Zn [P6₃/mmc, #194], Nd at infinite dilution | ML-r2SCAN | heat of solution ΔH_sol from the pure element -0.10 eV
Ba4ZnScOsMoO12 [P63mc] | ML-r²SCAN+U | estimated E_gap 1.18 eV
solid solution of sodium in ruthenium at a temperature of 750 K | ML-r2SCAN | GB segregation free energy -0.93 eV
BaMg7Zn4Te12 [P3m1] | ML-r²SCANh | E_form -1.00 eV per atom
Mg₂RhGa₃ [P6₃/mmc, #194] | ML-r2SCAN | K_0 98 GPa
TaRhSb(211) [Pnma, #62] | ML-r2SCAN | work function Φ 4.38 eV
Pt₂RhSi(110) [C2/m, #12] | ML-RPBE | adsorption energy of OH calculated with the RPBE functional 0.09 eV
SrIrSn2 [Cmcm] | ML-r2SCAN | E_form -0.61 eV per atom
Sr₆Ag₂N [I4/mmm, #139] | ML-r2SCAN | plasma frequency 2.54 eV
ScBi [P6₃/mmc, #194], Sc vacancy (v_Sc) diffusion, path: the easiest | ML-r²SCAN on a learned potential's paths | migration energy ΔE_m 1.51 eV
HfTaMo(001) [C2/m, #12] | ML-r²SCAN+rVV10 | work function Φ 3.62 eV
SiPtNb [Pnma] | ML-r2SCAN | plasma frequency 2.88 eV